SrAg5Zn7 (Imm2); ML-r²SCAN; plasma energy 5.27 eV
Mg₃Pd₃Zn₂ (R3m, #160); ML-r²SCAN; plasma energy 6.64 eV
CaY2Cu (P4/mmm); ML-r²SCAN; plasma energy 2.96 eV
CaZn₄ (P4/mbm, #127); ML-r2SCAN, from the Fermi surface; average plasma frequency 6.02 eV
La₃Zn₂Pt₄ (I4/mmm, #139); ML-r²SCAN; plasma energy 3.68 eV
Mg2Au4Ga (C2/m); ML-r²SCAN; plasma energy 6.30 eV
ZrCu₄Sn (F4̄3m, #216); ML-r²SCAN; plasma energy 2.75 eV
ScCoGa₃ (Pnma, #62); ML-r2SCAN, from the Fermi surface; average plasma frequency 2.98 eV
InAg₆Al₆ (Immm, #71); ML-r²SCAN; plasma energy 5.35 eV
YNb₆Ni₃AgGe₇ (P4̄2m, #111); ML-r²SCAN; plasma energy 1.59 eV
LaGa₂Sn (P4̄n2, #118); ML-r²SCAN; plasma energy 4.31 eV
Hf₂ZrNb₃In₃ (Cmm2, #35); ML-r²SCAN; plasma energy 3.03 eV